Values estimated by a neural network

At the ML-r2SCAN with HSE06 band edges level, substitutional I on the Te site in KCu₃Te₂ (space group C2/m) (at the defect's most favorable μ limit) (remark: further charges may be stable) shows a formation energy at the VBM for charge state +1 of 1.0 eV. At the ML-r2SCAN level, Ru₈Ag₄B (space group Fd3̄m) shows a localized surface plasmon resonance quality factor −ε_1/ε_2 at 633 nm of 0.7. At the ML-r2SCAN+rVV10 level, Mg₃NbAs₃O (space group Pnma) shows an electron effective mass along the c axis of 1.2 m0.